ML estimates for real and hypothetical materials (not calculations)

## tetragonal TeGa5Ge (No. 123)
ML-r2SCAN, quasi-harmonic to first order results
r2SCAN-calculated average linear thermal expansivity at T = 300 K: 22.2 ppm/K

## Ge2In2O5 (P-3m1)
ML-r2SCAN+rVV10 results
average linear thermal expansivity at T = 300 K: 11.2 ppm/K

## Ti3WZn2 (P4/mmm)
ML-r2SCAN results
average linear thermal expansivity at T = 300 K: 8.6 ppm/K

## Ni12Au3N (P6322)
ML-r2SCAN results
average linear thermal expansivity at T = 300 K: 12.4 ppm/K

## tetragonal Fe3Co2 (No. 123)
ML-r2SCAN, quasi-harmonic to first order results
r2SCAN-calculated average linear thermal expansivity at T = 300 K: 8.9 ppm/K

## rhombohedral NaY3N4 (No. 166)
ML-r2SCAN, quasi-harmonic to first order results
r2SCAN-calculated average linear thermal expansivity at T = 300 K: 11.7 ppm/K

## monoclinic Mg2NiGa6 (No. 12)
ML-r2SCAN results
average linear thermal expansivity at T = 300 K: 19.7 ppm/K

## monoclinic Li2BeMo2Si3P8 (No. 4)
ML-r2SCAN+rVV10, quasi-harmonic to first order results
r2SCAN-calculated average linear thermal expansivity at T = 300 K: 8.0 ppm/K

## hexagonal La5Si3 (No. 193)
ML-r2SCAN results
average linear thermal expansivity at T = 300 K: 10.3 ppm/K

## cubic CaLa12Mg3PtN3 (No. 221)
ML-r2SCAN results
average linear thermal expansivity at T = 300 K: 9.6 ppm/K

## Ca3YZn4 (Amm2)
ML-r2SCAN, quasi-harmonic to first order results
r2SCAN-calculated average linear thermal expansivity at T = 300 K: 17.9 ppm/K

## RaGd3InNi3O10 (Pc)
ML-r2SCAN results
average linear thermal expansivity at T = 300 K: 10.2 ppm/K

## InFe3Sn3Ge2Au (P-3m1)
ML-r2SCAN, quasi-harmonic to first order results
r2SCAN-calculated average linear thermal expansivity at T = 300 K: 16.7 ppm/K

## orthorhombic Sr23HgSi8O40 (No. 25)
ML-r2SCAN, quasi-harmonic to first order results
r2SCAN-calculated average linear thermal expansivity at T = 300 K: 10.5 ppm/K

## HfGe (Pnma)
ML-r2SCAN results
average linear thermal expansivity at T = 300 K: 9.1 ppm/K

## La21Sb7Te7Pt10 (P4/mmm)
ML-r2SCAN results
average linear thermal expansivity at T = 300 K: 10.8 ppm/K

## monoclinic LaCuSe2 (No. 14)
ML-r2SCAN+rVV10 results
average linear thermal expansivity at T = 300 K: 13.5 ppm/K

## tetragonal Cs2Dy5Er5S16 (No. 121)
ML-r2SCAN, quasi-harmonic to first order results
r2SCAN-calculated average linear thermal expansivity at T = 300 K: 11.3 ppm/K

## orthorhombic Y4AlSi3 (No. 25)
ML-r2SCAN results
average linear thermal expansivity at T = 300 K: 9.6 ppm/K

## cubic PtGe11O24 (No. 198)
ML-r2SCAN results
average linear thermal expansivity at T = 300 K: 4.7 ppm/K

## monoclinic Ba2TiO4 (No. 8)
ML-r2SCAN, quasi-harmonic to first order results
r2SCAN-calculated average linear thermal expansivity at T = 300 K: 12.4 ppm/K

## orthorhombic ZrRuP2 (No. 63)
ML-r2SCAN, quasi-harmonic to first order results
r2SCAN-calculated average linear thermal expansivity at T = 300 K: 8.1 ppm/K

## tetragonal Mg5Sr3Se8 (No. 123)
ML-r2SCAN, quasi-harmonic to first order results
r2SCAN-calculated average linear thermal expansivity at T = 300 K: 19.1 ppm/K

## Ag2Y3AsTe4 (R-3m)
ML-r2SCAN+rVV10, quasi-harmonic to first order results
r2SCAN-calculated average linear thermal expansivity at T = 300 K: 16.3 ppm/K

## rhombohedral Rb8Sr6Y6SiTe7O42 (No. 148)
ML-r2SCAN, quasi-harmonic to first order results
r2SCAN-calculated average linear thermal expansivity at T = 300 K: 8.1 ppm/K

## rhombohedral ZnInBiO4 (No. 160)
ML-r2SCAN, quasi-harmonic to first order results
r2SCAN-calculated average linear thermal expansivity at T = 300 K: 6.0 ppm/K

## tetragonal MgPdO2 (No. 131)
ML-r2SCAN, quasi-harmonic to first order results
r2SCAN-calculated average linear thermal expansivity at T = 300 K: 4.9 ppm/K

## orthorhombic Sr2Cu3O5 (No. 65)
ML-r2SCAN results
average linear thermal expansivity at T = 300 K: 12.1 ppm/K

## tetragonal Ti3Pb2WO10 (No. 99)
ML-r2SCAN results
average linear thermal expansivity at T = 300 K: 5.6 ppm/K

## cubic Y3Ga5O12 (No. 230)
ML-r2SCAN results
average linear thermal expansivity at T = 300 K: 7.1 ppm/K

## orthorhombic SrEu2H5F (No. 63)
ML-r2SCAN, quasi-harmonic to first order results
r2SCAN-calculated average linear thermal expansivity at T = 300 K: 18.9 ppm/K

## monoclinic TaNb5Mo6 (No. 11)
ML-r2SCAN, quasi-harmonic to first order results
r2SCAN-calculated average linear thermal expansivity at T = 300 K: 6.0 ppm/K